Surrogate-model predictions

## Fm-3m CdO(100)/Fm-3m K<sub>2</sub>PdCl<sub>6</sub>(110) junction
surrogate r2SCAN+rVV10 results
work of separation: 0.36 J/m²

## Fm-3m Pt(111) on R-3m BaSiF6(11-20)
surrogate r2SCAN+rVV10 results
remark: this method failed a lab check: work of separation
work of separation: 0.4 J/m²

## CoAl(110) on Ti2N(111) (anti-rutile structure)
surrogate r2SCAN+rVV10 results
remark: this method has passed no lab check, and failed one on pairs that react
work of separation: 3.11 J/m²

## Pm-3m YAg(100)/Fm-3m AgBr(100) junction
surrogate r2SCAN+rVV10 results
remark: this method failed a lab check: work of separation
work of separation: 2.15 J/m²

## F-43m ZnTe(110)/Pnma GeS(100) junction
surrogate r2SCAN+rVV10 results
work of separation: 0.27 J/m²

## P-6m2 WC(11-20) on Pnma K2SO4(001)
surrogate r2SCAN+rVV10 results
remark: this method failed a lab check: work of separation
work of separation: 0.57 J/m²

## Fm-3m MnO(100)/Fm-3m SnF<sub>3</sub>(100) junction
surrogate r2SCAN+rVV10 results
work of separation: 0.83 J/m²

## P4<sub>1</sub>32 Mo<sub>3</sub>Al<sub>2</sub>C(110)/Pm-3m Ca<sub>3</sub>SnO(110) junction
surrogate r2SCAN+rVV10 results
remark: this method failed a lab check: work of separation
work of separation: 1.83 J/m²

## SrMoO<sub>4</sub>(001) covered by TiN(001)
surrogate r2SCAN+rVV10 results
remark: this method failed a lab check: a work of adhesion's change between two substrates
work of separation: 0.85 J/m²

## Fm-3m InTe(111) on P63/mmc Ru(0001)
surrogate r2SCAN+rVV10 results
work of separation: 2.08 J/m²

## Pm-3n Mo<sub>3</sub>Si(100)/P4/mmm TiAl(101) junction
surrogate r2SCAN+rVV10 results
work of separation: 4.09 J/m²

## CaWO<sub>4</sub>(001) covered by Al(001)
surrogate r2SCAN+rVV10 results
remark: this method failed a lab check: a work of adhesion's change between two substrates
work of separation: 0.55 J/m²

## Pm-3m SmRh(110)/Fd-3m ZnGa<sub>2</sub>O<sub>4</sub>(110) junction
surrogate r2SCAN+rVV10 results
remark: this method failed a lab check: work of separation
work of separation: 2.74 J/m²

## Fd-3m LiGa(111)/Pnma Ni<sub>2</sub>Si(001) junction
surrogate r2SCAN+rVV10 results
work of separation: 2.16 J/m²

## PbO(001) covered by Ag(111)
surrogate r2SCAN+rVV10 results
remark: this method failed a lab check: a work of adhesion's change between two substrates
work of separation: 0.63 J/m²

## Ibam V<sub>6</sub>Si<sub>5</sub>(010)/Im-3m K(100) junction
surrogate r2SCAN+rVV10 results
work of separation: 1.06 J/m²

## La(001) on BeAl2O4(100) (olivine structure)
surrogate r2SCAN+rVV10 results
remark: this method failed a lab check: a work of adhesion's change between two substrates
work of separation: 2.06 J/m²

## rutile-type SiO<sub>2</sub>(110) covered by Pt(001)
surrogate r2SCAN+rVV10 results
remark: this method failed a lab check: a work of adhesion's change between two substrates
work of separation: 0.95 J/m²

## SrMoO<sub>4</sub>(112) covered by Al(001)
surrogate r2SCAN+rVV10 results
remark: this method failed a lab check: a work of adhesion's change between two substrates
work of separation: 0.74 J/m²

## Fm-3m Cu(100)/I-42m Cu<sub>2</sub>CdSiTe<sub>4</sub>(001) junction
surrogate r2SCAN+rVV10 results
remark: this method failed a lab check: work of separation
work of separation: 1.28 J/m²

## P4/mmm Sr<sub>2</sub>Nb<sub>5</sub>O<sub>9</sub>(001)/I4mm BaSrTi<sub>2</sub>O<sub>6</sub>(110) [perovskite (100)] junction
surrogate r2SCAN+rVV10 results
remark: this method failed a lab check: work of separation
work of separation: 3.35 J/m²

## Im-3m Mo(110) on R32 Ni3S2(01-12)
surrogate r2SCAN+rVV10 results
work of separation: 3.62 J/m²

## Pbcn MgNb<sub>2</sub>O<sub>6</sub>(100)/R-3m RbLuO<sub>2</sub>(0001) junction
surrogate r2SCAN+rVV10 results
work of separation: 0.91 J/m²

## I4/mmm MoSi<sub>2</sub>(001)/R-3m CdCl<sub>2</sub>(0001) junction
surrogate r2SCAN+rVV10 results
remark: this method failed a lab check: work of separation
work of separation: 0.33 J/m²